Estimates, from a fitted model

For each compound: ML-estimated band-gap energy [electron volts]; ML-estimated bulk modulus B [GPa]; ML-estimated thermal conductivity κ [W/(m K)]
Y4BrO4F3: 6.3 102 3.6
NbScS0.15O3.85: 3.9 180 2.9
P21/c Ca2MgMoO6: 2.7 141 3.3
Ag2NaYCl6: 4.2 24.4 0.46
EuO3: 2.5 101 3.1
Gd3.84Nd0.16InSbS9: 2.1 64 0.68
AlAs0.43Sb0.57: 1.7 65 21
RbAlMo2P2O13: 3.0 44.9 2.3
Tl2BaGeS4: 2.5 28.2 0.61
chalcopyrite CdSiSb2: 1.0 56 4.6
Fe1.09Ge1.91O4: 2.3 103 3.6
WO2.6F0.4: 3.4 120 5.5
I4/m Rb10Zn3I16: 4.5 10.4 0.53
RbGeRh3O7: 1.9 107 4.7
BaInGaSe4: 2.7 30.2 0.9
Cs2Cd1.8Mg1.2Se4: 2.9 22.8 0.60